Output of a DFT surrogate for materials that may not exist.

Q: What does ML-r2SCAN with HSE06 band edges give for the point defect Nᵢ in BeGeN₂ (I4̄2d) (remark: further charges may be stable)?
A: The transition level above valence band (+1/0) is 2.12 eV.

Task: estimate the ML-r²SCAN result for a film of ReSr on alumina (remark: a learned potential made the glass).
Answer: unrelaxed work of separation 2.13 J/m²

Q: What does ML-r2SCAN+rVV10 give for 1L tin monosulfide on a HfSiS electrode?
A: The unrelaxed work of separation is 0.35 J/m².

Task: estimate the ML-r²SCAN result for stephanite (Ag₅SbS₄).
Answer: electronic permittivity by r2SCAN 8.8

Q: What does ML-r²SCAN give for In₂ZnSi₂ (P4/mbm)?
A: The plasma frequency is 6.28 eV.

Q: What does ML-HSE give for Pt₅V₂O₁₂ (Pm)?
A: The electronic permittivity is 9.0.

Q: What does ML-r2SCAN+rVV10 with HSE06 band edges give for Fm-3m Co(110) on P63mc AlN(10-10) (remark: this method failed a lab check)?
A: The electron barrier is 2.95 eV.

Task: estimate the ML-r2SCAN+rVV10 result for silver hexafluorotantalate (001) deposited on rubidium sulfide (111) (remark: this method failed a lab check).
Answer: work of separation 0.85 J/m²

Task: estimate the ML-r2SCAN+rVV10 result for the (21-30) surface of CaIr2P2 (P63/mmc).
Answer: surface energy 1.27 J/m²

Task: estimate the ML-r²SCAN result for La₃RhIrPdGe₃ (P6̄).
Answer: plasma frequency 2.86 eV

Task: estimate the ML-r2SCAN+U result for KMn₃Fe₂O₈(OH)₃ (P6₃/m).
Answer: bulk modulus 122 GPa

Q: What does ML-r²SCAN give for Dy₂AuGe₆ (Amm2) (remark: 4f levels left out)?
A: The predicted band gap is 0.00 eV.

Q: What does ML-r2SCAN with HSE06 band edges give for the point defect Mg_Si in Sr₃Au₃SbSi₂O₁₄ (P321) (remark: further charges may be stable)?
A: The transition level above valence band (+1/0) is 0.63 eV.

Task: estimate the ML-r2SCAN+rVV10 with HSE06 band edges result for the point defect Te_As in BaAs₂Te₄ (Fdd2) (defect formation energy minimized over growth conditions) (remark: further charges may be stable).
Answer: formation energy with Fermi level in mid gap 0.64 eV

Task: estimate the ML-HSE result for Rb₃AsF₆ (R3).
Answer: predicted band gap 6.25 eV

Q: What does ML-r²SCAN give for the (0001) facet of Sr₂AuO₂Cl (R3̄m)?
A: The ionization potential is 6.28 eV.

Q: What does ML-r2SCAN+rVV10 with HSE06 band edges give for 1L tin disulfide on a platinum(100) electrode (remark: this method failed a lab check)?
A: The electron barrier is 0.40 eV.

Task: estimate the ML-r²SCAN result for SrRh₂S₄ (I422).
Answer: shear modulus 27.1 GPa

Task: estimate the ML-r²SCAN result for Sr₃NiAg (P1̄).
Answer: plasma frequency 2.37 eV

Q: What does an ML model of the study of a defect (r2SCAN+rVV10, against HSE06's band edges) give for the point defect Znᵢ in CaCd₂Sb₂ (P3̄m1) (remark: further charges may be stable)?
A: The defect's formation energy in mid-gap, under the growth that favours it is 1.59 eV.

Q: What does ML-r²SCAN give for Ba₂Au₆Bi₃ (P6̄2m)?
A: The plasma frequency is 2.87 eV.

Task: estimate the ML-r2SCAN+rVV10 with HSE06 band edges result for nickel monoaluminide (110) bonded to BaO-terminated barium zirconate (001).
Answer: electron barrier 1.23 eV

Task: estimate the ML-r2SCAN with HSE06 band edges result for the point defect Vac_Au in LiSc₂Au (F4̄3m) (defect formation energy minimized over growth conditions) (remark: further charges may be stable).
Answer: formation energy with Fermi level in mid gap 1.44 eV

Task: estimate the ML-HSE result for Cs₂LuV₃OsO₉ (P1̄).
Answer: predicted band gap 1.91 eV

Task: estimate the ML-r2SCAN and r2SCAN+rVV10 result for KSnGa (P63mc).
Answer: electronic permittivity 16.4

Q: What does ML-r2SCAN+U give for the (31̄2̄1) facet of NaCaSnSbO₆ (R3̄) (from the bulk band edges)?
A: The ionization potential is 7.15 eV.

Task: estimate the ML-r2SCAN on a learned potential's paths result for Ir interstitial migration in Ir (P6₃/mmc) (path: the easiest).
Answer: migration barrier 0.77 eV

Q: What does ML-r²SCAN give for Ca2ScCu2Si2Se (R-3m)?
A: The predicted band gap is 0.00 eV.

Q: What does ML-r²SCAN give for the (010) surface of Mn2Ir (Cmcm)?
A: The surface energy is 2.25 J/m².

Task: estimate the ML-r2SCAN+U result for LuBi₃O₆ (P1).
Answer: energy of formation -1.95 eV per atom

Q: What does ML-r2SCAN+rVV10 give for the (102) facet of Al₂InS (Pmmn)?
A: The work function is 4.16 eV.

Q: What does ML-HSE give for AuScSnS₃ (Pnma)?
A: The predicted band gap is 0.82 eV.